These calculated values have been blurred a little, so none is exact

baddeleyite-type hafnium dioxide, La-Li pair (La_{Hf}–Li_{i}) | approximate DFT-HSE06 | binding energy (positive if they attract) (La_Hf(-1) + Li_i(+1) → La_Hf–Li_i(0)) 0.15 eV